Estimates for ideal, clean interfaces

At the estimated r2SCAN+rVV10 level, cubic ZrB$_{12}$ (111) with a cubic LaZn (100) overlayer shows a work per unit area to separate the interface into two free surfaces of 4.2 J m⁻².
According to estimated r2SCAN+rVV10, Nb-terminated aluminium diboride-structured NbB$_{2}$ (0001) covered by Ca (001) (remark: this method has passed no lab check, and failed one on pairs that react) has a reversible work per unit area to separate the interface into two free surfaces of 2 J m⁻².
According to estimated r2SCAN+rVV10, fcc Al (100) with a delafossite PtCoO$_{2}$ (01$\bar{1}$2) overlayer has a work per unit area to separate the interface into two free surfaces of 3 J m⁻².
According to estimated r2SCAN+rVV10, Fm-3m HfB12(111) on Fd-3m PrMg2(111) has a work per unit area to separate the interface into two free surfaces of 3.9 J m⁻².
At the estimated r2SCAN+rVV10 level, tetragonal ZnF$_{2}$ (100) with a cubic LaSb (100) overlayer (remark: this method failed a lab check: work of separation) shows a work per unit area to separate the interface into two free surfaces of 1.2 J m⁻².
At the estimated r2SCAN+rVV10 level, marcasite-type OsSb$_{2}$ (010) with a hexagonal LaZn$_{5}$ (11$\bar{2}$1) overlayer (remark: this method failed a lab check: work of separation) shows a work per unit area to separate the interface into two free surfaces of 1.8 J m⁻².
According to estimated r2SCAN+rVV10, hexagonal Sm (0001) with a bcc W (100) overlayer has a work per unit area to separate the interface into two free surfaces of 3.8 J m⁻².
According to estimated r2SCAN+rVV10, orthorhombic CaNb$_{2}$O$_{4}$ (010) with a hexagonal MoSe$_{2}$ (0001) overlayer has a work per unit area to separate the interface into two free surfaces of 1 J m⁻².
According to estimated r2SCAN+rVV10, Fm-3m LiI(110) on Fm-3m SrCl2(110) has a work per unit area to separate the interface into two free surfaces of 0.3 J m⁻².
At the estimated r2SCAN+rVV10 level, Cmcm Pd3Te2(021) on Fd-3m Ge(111) (remark: this method failed a lab check: work of separation) shows a work per unit area to separate the interface into two free surfaces of 1.9 J m⁻².
At the estimated r2SCAN+rVV10 level, pyrochlore Bi$_{2}$Ru$_{2}$O$_{7}$ (110) with a monoclinic TaSe$_{3}$ (10$\bar{2}$) overlayer shows a work per unit area to separate the interface into two free surfaces of 0.8 J m⁻².
At the estimated r2SCAN+rVV10 level, Ia-3 Pr2O3(110) on Fd-3m Ge(110) shows a work per unit area to separate the interface into two free surfaces of 1.5 J m⁻².